Properties predicted by machine learning for known or invented materials.

ML-r²SCAN run on MgBeAl₂In₂Te₂S₁₂ in No. 1 finished: electronic permittivity by r2SCAN = 6.48
ML-HSE06 run on RbNaMgP₂O₇ in No. 36 finished: electronic permittivity = 2.22
ML-r²SCAN run on NaYTe₂ in No. 227 finished: electronic permittivity by r2SCAN = 6.59
ML-HSE06, on the structure from r2SCAN+U run on TiSn2O6 in Pmm2 finished: electronic permittivity = 4.42
ML-HSE06 run on Na₃AuO₂ in No. 136 finished: electronic permittivity = 3.16
ML-r2SCAN0 run on NaF in Fm-3m finished: electronic permittivity = 1.86
ML-r²SCAN run on HgCN2 in R-3m finished: electronic permittivity = 4.54
ML-HSE06 run on BaAs₂F₁₂ in No. 2 finished: electronic permittivity = 2.05
ML-HSE06 run on BaGa12O19 in R-3 finished: electronic permittivity = 3.77
ML-r²SCAN run on SrMo₂O₄(AsO₄)₂ in No. 14 finished: electronic permittivity by r2SCAN = 3.60
ML-HSE06 run on Sr2(CN2)F2 in C2/m finished: electronic permittivity = 2.64
ML-r²SCAN run on Bi₂S₃ (bismuth trisulfide) in No. 166 finished: electronic permittivity = 11.7
ML-r²SCAN run on Li₃AgS₂ in No. 72 finished: electronic permittivity = 4.52
ML-r²SCAN run on SmDy₂CuSnO₇ in No. 4 finished: electronic permittivity = 4.47
ML-r²SCAN run on MgAl3As3Te in Pmn21 finished: electronic permittivity by r2SCAN = 7.51
ML-r²SCAN run on Sr₂₄Sn₃CO₃₂ in No. 221 finished: electronic permittivity = 3.38
ML-HSE06 run on Cs6USi2S11 in R-3 finished: electronic permittivity = 3.74
ML-PBEsol+U run on CaMnRuN₆ in No. 2 finished: electronic permittivity = 11.4
ML-HSE06 run on ScMo(BO₃)₂ in No. 15 finished: electronic permittivity = 3.88
ML-HSE06 run on LiIO₂F₂ in No. 63 finished: electronic permittivity = 2.76
ML-r²SCAN run on AlSi₂C₄P in No. 121 finished: electronic permittivity by r2SCAN = 6.79
ML-HSE06 run on Cu3NiOs2F16 in P21 finished: electronic permittivity = 2.70
ML-r2SCAN and r2SCAN+rVV10 run on Rb₃La₃NpSe₈ in No. 166 finished: electronic permittivity = 4.74
ML-HSE06 run on Mg₂ScPN₄ in No. 10 finished: electronic permittivity = 5.44